Pnnm CuSe2(010) grown on Cmcm Sr2Ta2O7(010), coincidence cell 2 by ML-r2SCAN+rVV10 (remark: this method failed a lab check) → work of separation 0.39 J/m²